Surrogate-model predictions

alpha-aluminum(III) oxide in R$\bar{3}$c, ($\mathrm{Mn_{Al}}$ + $\mathrm{Se_{O}}$) complex by ML-predicted HSE06 (remark: shallow levels aren't counted) -> triple donor level (2+/3+) above E$_{v}$ 0.68 eV
4H-carborundum, ($\mathrm{Ru_{C}}$ + $\mathrm{S_{C}}$) complex by ML-estimated HSE06 (remark: shallow levels aren't counted) -> triple donor level (2+/3+) above E$_{v}$ 1.23 eV
beta-Ga2O3 in C2/m, interstitial Ga next to interstitial vanadium (V, which isn't a vacancy) by ML-predicted HSE06 (remark: shallow levels aren't counted) -> transition level (3+/4+) above E$_{v}$ 2.73 eV
o-hafnium(IV) oxide in Pca2$_{1}$, ($\mathrm{Lu_{Hf}}$ + $\mathrm{Y_{Hf}}$) complex by estimated HSE06 (remark: shallow levels aren't counted) -> double donor level (1+/2+) above E$_{v}$ 0.39 eV
alpha-gallium mononitride, ($\mathrm{Sn_{Ga}}$ + $\mathrm{Te_{N}}$) complex by ML-HSE06 (remark: shallow levels aren't counted) -> double donor level (1+/2+) above E$_{v}$ 3.16 eV